TiSe/AlGaN2(10-10) by ML-DFT (r2SCAN) -> interface energy 0.5 J/m²